Estimates for ideal, clean interfaces

tetragonal NbGa3(112) grown on trigonal CaCd2P2(0001) | ML-predicted r2SCAN+rVV10 (remark: this method failed a lab check: work of separation) | ideal work of separation: 1.3 J/m²